| Crystal | Symmetry | System | Method | ΔH$_{sol}$ (elemental solute reference) [eV] |
|---|---|---|---|---|
| Ti | P6/mmm | dilute Al solute | ML-DFT-r2SCAN | -0.91 |
| Bi | #139 | dilute Ga solute | ML-DFT-r2SCAN | 0.45 |
| Pd | #194 | dilute Rh solute | ML-DFT-r2SCAN | 0.20 |
| Al | #194 | dilute W solute | ML-DFT-r2SCAN | 0.09 |
| body-centered cubic V | - | dilute S solute | ML-DFT-r2SCAN | -1.46 |
| fcc Cu | - | dilute Pd solute | ML-DFT-r2SCAN | -0.33 |
| Zn | Fm-3m | dilute Al solute | ML-DFT-r2SCAN | 0.05 |
| fcc Au | - | dilute Ge solute | ML-DFT-r2SCAN | 0.65 |
| fcc Ga | - | dilute Pd solute | ML-DFT-r2SCAN | -0.92 |
| A15 W | - | dilute Bi solute | ML-DFT-r2SCAN | 3.85 |